crystal & symmetry & method & electronic part of the relative permittivity at the r²SCAN level \\
\hline
NbTlCl$_6$ & #15 & ML-r2SCAN meta-GGA & 4.22 \\